To the reader: each result here is what a machine-learned model estimates the named functional would give, not a calculation or measurement. Some random noise has been added.

Note that the ML-predicted DFT-HSE06 pairing energy (positive means attraction) for neutral defects for the S_i–Ga_Si pair in sinoite (disilicon dinitride oxide) is 2.00 eV.
Evaluating the complex binding energy for neutral pair from neutral constituents (energy released on pairing) for an Al–Ta defect pair (Alᵢ–Taᵢ) in θ-aluminium oxide with ML-predicted DFT-HSE06 gives about -0.4 eV.
This section concerns one copper atom in place of a host Mo atom immediately neighbouring a single cobalt adatom in 1L MoS₂ (remark: all defects neutral), whose pair binding energy in ML-predicted DFT-HSE06 is 3.0 eV.
The ML-predicted DFT-HSE06 value of the defect binding energy (pair and separate parts all uncharged, positive means bound) for the V_Te defect next to barium at a site normally held by Te in 1L MoTe₂ is 0.7 eV.
With exchange and correlation described by ML-predicted DFT-HSE06, the defect-defect binding energy for a pair of adjacent defects in 1L MoSe₂ comprising the boron adatom and an adsorbed zirconium atom (remark: all defects neutral) is about 2.28 eV.
[ML-predicted DFT-HSE06] The binding energy (> 0 is attractive) for neutral pair from neutral constituents for Br substituting for As paired with Pt substituting for Ga in zinc-blende GaAs is 0.3 eV.
Note that the ML-predicted DFT-HSE06 binding energy of the complex (positive means attraction) for neutral defects for the Mo-Sc pair (Mo_Zr–Sc_i) in ZrSiO4 (I41/amd, no. 141) is 5.2 eV.
Using ML-predicted DFT-HSE06, we find that the binding energy Eb (positive = bound) for neutral pair from neutral constituents for an In–Co defect pair (In_Hf–Co_i) in ferroelectric orthorhombic HfO2 is 5.6 eV.
For the (Mg_{In} + Sr_{In}) complex in bixbyite indium sesquioxide (Ia-3), ML-predicted DFT-HSE06 gives the binding energy of the complex (isolated defects minus complex) for neutral defects as 0.0 eV.
